- ZnSeO3 (P21/c): ML-r2SCAN (remark: without LO-TO splitting) maximum zone-center phonon frequency (no LO-TO splitting) 854 cm-1
- CrAlGa2Se6 (C2/c): ML-r2SCAN (remark: without LO-TO splitting) maximum zone-center phonon frequency (no LO-TO splitting) 318 cm-1
- AuSb2RuO6 (R3): ML-r2SCAN (remark: without LO-TO splitting) maximum zone-center phonon frequency (no LO-TO splitting) 662 cm-1
- HfSi2AuO7 (C2/c): ML-r2SCAN (remark: without LO-TO splitting) maximum zone-center phonon frequency (no LO-TO splitting) 1121 cm-1